Within ML-r2SCAN, Mg6AgSn2 in P-62m, hexagonal is found to have a shear modulus of 21.5 GPa.
Within ML-r2SCAN+rVV10 with HSE06 band edges, Sn (100)/CaZrO3 (001) (remark: this method failed a lab check) is found to have an n-SBH of 1.66 eV.